Surrogate-model predictions

According to estimated HSE06, the Cr-Cr pair (Cr<sub>i</sub>–Cr<sub>i</sub>) in monoclinic hafnia (P2<sub>1</sub>/c) (remark: shallow levels aren't counted) has a transition level above valence band (0/-1) of 4.95 eV.
According to ML-estimated HSE06, the O-Fe pair (O<sub>i</sub>–Fe<sub>Si</sub>) in low quartz (silica) (remark: shallow levels aren't counted) has a transition level above valence band (+1/0) of 0.97 eV.
According to ML-HSE06, the N-As pair (N<sub>O</sub>–As<sub>Zr</sub>) in ordered Hf<sub>0.5</sub>Zr<sub>0.5</sub>O<sub>2</sub> (Pc) (modeled as an ordered alloy) has a binding energy (positive if they attract) (As_Zr(-1) + N_O(-1) → As_Zr–N_O(-2)) of 0.17 eV.
According to ML-predicted HSE06, In on Mg's site next to Y on Mg's site in MgO (Fm-3m) (remark: shallow levels aren't counted) has a transition level above valence band (+1/0) of 6.06 eV.